formula & space group & theory & resistivity times mean free path along worst axis [×10⁻¹⁶ Ω m²] \\
\hline
Tm$_2$Zn$_3$Fe$_3$B$_2$P$_2$ & P6/mmm & ML-DFT-r2SCAN & 66 \\
Mg$_2$GaNi$_4$Au$_3$ & P4/nmm & ML-DFT-r2SCAN & 17.2 \\
Ca$_5$AlZn$_4$GaPt$_5$ & P$\bar{3}$m1 & ML-DFT-r2SCAN & 30.8 \\
Ba$_2$MgPd$_3$Bi$_4$ & P$\bar{4}$m2 & ML-DFT-r2SCAN & 61 \\
Ti$_8$Zn$_2$Ga$_7$Bi$_2$B$_7$ & Imm2 & ML-DFT-r2SCAN & 81 \\
Cs$_2$PaO$_4$ & I4/mmm & ML-DFT-r2SCAN & 174 \\
Hf$_3$Zr$_9$Mn$_{14}$Fe$_4$ & Imm2 & ML-DFT-r2SCAN & 55 \\
Mg$_3$In$_3$Zn & C2/m & ML-DFT-r2SCAN & 17.6 \\
Sr$_2$NiB$_3$Ge$_4$ & P$\bar{4}$m2 & ML-DFT-r2SCAN & 84 \\
Zr$_3$NiBi & P2$_1$/m & ML-DFT-r2SCAN & 42.9 \\
CuMn$_2$ & P6$_3$/mmc & ML-DFT-r2SCAN & 33.5 \\
Co3Ni4Pt4 & Immm & ML-DFT-r2SCAN & 11.3 \\